ML estimates for possibly hypothetical materials (not calculations):

Formula & Symmetry & System & Functional & Remark & Result \\
\hline
non-crystalline Si$_{11}$As$_{36}$Sb$_{9}$Te$_{34}$Se$_{10}$ & - & - & ML-HSE06 & a learned potential made the glass & estimated band gap E$_{g}$ excluding band-tail states 1.60 eV \\
Sr$_{2}$PdZn$_{3}$ & Pmm2 & - & ML-r²SCAN & - & unscreened plasma frequency 5.00 eV \\
Li$_{3}$BiSr$_{2}$O$_{6}$ & C2/m & - & ML-r²SCAN & - & static dielectric constant 17.2 \\
Fe3Si on GaN(000-1) & - & - & ML-r²SCAN & - & interfacial energy 2.39 J/m^2 \\
Tl2TeO3 & C2/c & (111) surface & ML-r2SCAN+D4 & - & E$_{vac}$ − E$_{VBM}$ 5.05 eV \\
La$_{4}$OsCI$_{2}$(0001) & P$\bar{3}$m1 & - & ML-RPBE & - & ΔE_N (RPBE) -1.13 eV \\
amorphous Y56Ta44 oxide & - & - & ML-r2SCAN+rVV10 & a learned potential made the glass & gravimetric density 6.76 g cm⁻³ \\
MnCoRh$_{2}$(1 1 2) & Imma & - & ML-r²SCAN & - & surface formation energy 2.08 J/m^2 \\